Machine-learning estimates, not calculations

Crystal & Method & Remark & Work of separation [J/m²] \\
\hline
AgMg(110) on W5Si3(101) (W5Si3 structure) & estimated r2SCAN+rVV10 & this method has passed no lab check, and failed one on pairs that react & 2.5 \\
cubic NiSi$_2$(111) on top of tetragonal CoSn$_2$(100) & estimated r2SCAN+rVV10 & - & 1.6 \\